## Mn3Au4O8 (P2/m)
ML-r²SCAN+U results
universal anisotropy index: 3

## HfV11 (Cmmm)
ML-r²SCAN results
universal anisotropy index: 0.9

## Li3Ca2 (R-3m)
ML-r²SCAN results
universal anisotropy index: 5

## Nb3Co (P4/mmm)
ML-r²SCAN results
universal anisotropy index: 0.3

## Ca5In2S8 (P-3m1)
ML-r²SCAN results
universal anisotropy index: 0.7

## Ba3Mn6As3C4N2 (P-1)
ML-r²SCAN results
universal anisotropy index: 1.0

## Zr3Nd2 (P4/mmm)
ML-r²SCAN results
universal anisotropy index: 0.9

## CeCr3SiAu2S9 (P-1)
ML-r²SCAN results
universal anisotropy index: 1.2

## copper(II) hydrogen sulfate (Cu(HSO4)2) (P-1)
ML-r²SCAN+U results
universal anisotropy index: 2.6

## SrAgAuZn (R3m)
ML-r²SCAN results
universal anisotropy index: 0.7

## Pr2W4O15 (P21/c)
ML-r²SCAN results
universal anisotropy index: 1.2

## Mo3Ti3In2 (Pmmm)
ML-r²SCAN results
universal anisotropy index: 0.5

## ZnSb2TeSe3 (P1)
ML-r²SCAN+rVV10 results
universal anisotropy index: 2.7

## ScCo4P2 (P42/mnm)
ML-r²SCAN results
universal anisotropy index: 0.28

## Hf2GaSn3 (I41/amd)
ML-r²SCAN results
universal anisotropy index: 0.27

## SrIn2Al2 (I4/mmm)
ML-r²SCAN results
universal anisotropy index: 0.4